Estimated by a model fitted to DFT

## Fm-3m TiN(100) on Fm-3m AgBr(110)
ML-predicted r2SCAN+rVV10 results
remark: this method failed a lab check: work of separation
work of separation W_sep: 0.78 J m-2

## rock-salt InTe (111)/tetragonal Bi2O2Te (103) interface
ML-predicted r2SCAN+rVV10 results
remark: this method failed a lab check: work of separation
work of separation W_sep: 0.63 J m-2